These notes report only estimates from a machine-learned model of what the named methods would give, not calculations or measurements. Some random noise has been added.

Next is a layer of Ni(111) on a substrate of baddeleyite-type HfO2(001) with Si at 7.6 atoms per nm² sandwiched between them (remark: not checked against measurements), where ML-predicted r2SCAN puts the relaxed work of separation at 1.2 J/m2.
Property: pair stabilization energy (energy saved by combining two neutral defects into a neutral complex); system: Pt on a host lattice site in the first coordination shell of one Al atom in an interstitial position in germanium; ML-predicted HSE06 value: 2.18 eV.
For reference, the ML-predicted HSE06 interstitial trapping energy for silicon containing the Hf interstitial attached to a single TeV defect (remark: all defects neutral) is about 3.3 eV.
If you need the segregation energy (dopant energy at the best interface site minus that inside the semiconductor) for Se on the Si sublattice in the interfacial region of CuGa2/Si(111) (remark: an idealized interface), ML-predicted r2SCAN gives -1.9 eV.
This section concerns a complex of one Y atom in place of a host Cu atom and one P atom in place of a host O atom at nearest-neighbour separation in cuprite Cu2O, whose complex binding energy (sum of the two neutral formation energies minus that of the neutral pair) in ML-predicted HSE06 is 0.8 eV.
In the ML-predicted HSE06 description of a defect pair in monolayer WSe2 with a single Si atom replacing W next to the P-on-Se substitution (remark: all defects neutral), the binding energy is 0.7 eV.
Method: ML-predicted r2SCAN; property: interfacial work of separation (both surfaces relaxed, impurity retained by the one that binds it more strongly); structure: the W(110)/B-type pentoxide-type Nb2O5(111) stack with Zr at 12.9 atoms per nm² between the layers (remark: not checked against measurements); value: 2.1 J/m².
